Estimated by a model fitted to DFT

Calculations on substitutional Sr on the Ga sublattice diffusing with a Ga vacancy carrying total charge -4 in zinc-blende GaP with estimated r2SCAN yield a long-range migration barrier of 2.46 eV.